Li3SbN3 shows an ML-estimated thermionic work function of around 4.59 eV.